Throughout this document, values are a machine-learned model's estimates of what the named functional would produce, not calculations or measurements. Some random noise has been added.

Modelling an extra Ni atom between lattice sites at the interface that Ge(001) forms with amorphous Tm0.9Zn0.1O1.45 (remark: an idealized interface; a learned potential made the glass) with surrogate r2SCAN, one finds that the energy of segregation (dopant at the optimal interface site minus dopant in the semiconductor) is -1.87 eV.
As for an interstitial vanadium atom where Rh2Ge (Co2Si type) meets SiGe(001) (remark: an idealized interface), the segregation energy (final minus initial energy as the dopant leaves the semiconductor interior for the best interface site) with surrogate r2SCAN comes out at -2.2 eV.
The predicted segregation energy (dopant energy at the best interface site minus that inside the semiconductor) for Al at an interstitial site at the buried interface of Gd3Si5 (AlB2 type with ordered vacancies)-covered Si(110) (remark: an idealized interface), using surrogate r2SCAN, is -2.50 eV.
For the B_Si substitutional defect placed at the amorphous Zr0.7La0.3O1.85-on-Si(001) interface (remark: an idealized interface; a learned potential made the glass), the interface segregation energy (referenced to the dopant inside the semiconductor, negative if the best interface site attracts it) expected from surrogate r2SCAN is 0.0 eV.
The segregation energy (final minus initial energy as the dopant leaves the semiconductor interior for the best interface site) for an interstitial N atom at the buried interface of Rh2Si-covered Si(110) (remark: an idealized interface), according to surrogate r2SCAN, is -1.6 eV.
Our surrogate r2SCAN estimate of the interface segregation energy for an interface between Pt2Si and SiGe(110) containing an extra Ni atom between lattice sites (remark: an idealized interface) is about -1.7 eV.
The surrogate r2SCAN value of the dopant segregation energy (positive if the dopant prefers the semiconductor interior to every interface site) for one N atom in place of a host Si atom at the interface of Ru (hcp) on SiGe(001) (remark: an idealized interface) is -1.7 eV.
For an extra Ag atom between lattice sites at the interface of Hf5Ge3 on Si(001) (remark: an idealized interface), we find the surrogate r2SCAN dopant segregation energy (positive if the dopant prefers the semiconductor interior to every interface site) to be -2.3 eV.
System: an extra W atom between lattice sites at the boundary between Si(111) and a film of MoAl5 (relaxed from COD 1522874) (remark: an idealized interface); functional: surrogate r2SCAN; interface segregation energy (lowest-energy interface site minus semiconductor bulk site): -2.5 eV.
For the segregation energy per dopant atom of the F interstitial at the Ge(111) face beneath a layer of Ni2Si (remark: an idealized interface), surrogate r2SCAN yields -1.25 eV.
Estimated best-site segregation energy for a single Al interstitial at the interface of Pt on Si(001) (remark: an idealized interface) (surrogate r2SCAN): -3.98 eV.
According to surrogate r2SCAN, the interfacial dopant segregation energy for one C atom in place of a host Si atom at the junction of Cr3Ga (relaxed from COD 1524415) and Si(110) (remark: an idealized interface) equals -0.5 eV.
In this work, the segregation energy (minimum dopant energy over interface sites minus its energy within the semiconductor) for the Cr interstitial placed at the amorphous Si0.9Ge0.1O2-on-Si(001) interface (remark: an idealized interface; a learned potential made the glass) at the surrogate r2SCAN level is 0.0 eV.
For a system consisting of one Pt atom in an interstitial position placed at the amorphous SiO2-on-SiGe3(001) interface (remark: an idealized interface; a learned potential made the glass), the surrogate r2SCAN interface segregation energy (lowest-energy interface site minus semiconductor bulk site) is -0.85 eV.
The surrogate r2SCAN value of the energy of segregation (dopant at the optimal interface site minus dopant in the semiconductor) for substitutional Zn on the Ge site at the buried interface of CaSi-covered Ge(110) (remark: an idealized interface) is -0.6 eV.
Density functional theory with surrogate r2SCAN puts the interface segregation energy for an interface between HfN (rock salt) and Si(110) containing one Cl atom in an interstitial position (remark: an idealized interface) at -3.3 eV.
